Approximate values: calculated results with some random noise added.

At the approximate DFT (r2SCAN) level, the E(+1/+2) - E_VBM for Cl on O's site next to N on O's site in beta-Ga2O3 (C2/m) is about 0.35 eV.
Modelling the B-doped a-Ti₀.₅₀Si₀.₅₀/Si contact (wide-cell sample 1, dopant on Si site 1 in plane 4, with 4 Si neighbors) with approximate r²SCAN (VASP, unrelaxed, cells: 2), one finds that the Φ_Bn shift is 0.2 eV.
Density functional theory with approximate hybrid DFT (HSE06) puts the complex binding energy (> 0 is attractive) for neutral pair from neutral constituents for Zn on Ga's site next to a vacancy of O in InGaZnO4 (P2/m, an ordered alloy) at about 2.3 eV.
Property: complex binding energy (> 0 is attractive) for Si_Ga⁺¹ + Fᵢ⁰ ⇌ (Si_Ga-Fᵢ)⁺¹; system: a complex of a silicon dopant on a gallium site and an interstitial fluorine atom in monoclinic ZnGaInO₄ (P2/m, no. 10, an ordered alloy) (remark: Si_Ga–F_i can rearrange into a lower defect; F_i can rearrange into a lower defect); approximate PBE0 value: -0.32 eV.
We report the approximate hybrid DFT (HSE06) E_m (3D) for calcium interstitial migration in corundum Al₂O₃ (q = +2) as 3.21 eV.
The short answer is that the approximate r²SCAN+rVV10 with HSE06 band edges E_c(top layer) - E_c(bottom layer) for PtSeTe on SnS is -1.10 eV.
The approximate hybrid DFT (HSE06) value of the migration energy along [0 0 1] for aluminum interstitial migration in α-quartz SiO₂ (q = +1) is about 1.60 eV.
